Formula, Symmetry, Case, Functional, Defect formation enthalpy ΔH_f [eV]
AgInPoSe, "I212121, orthorhombic", "neutral Po monovacancy, Po-rich", ML-r2SCAN+rVV10, 1.60